Q: What does ML-DFT-r2SCAN give for Y4InGe6Pt8Au [P-4m2]?
A: The λ at the reflectance dip is 465 nm.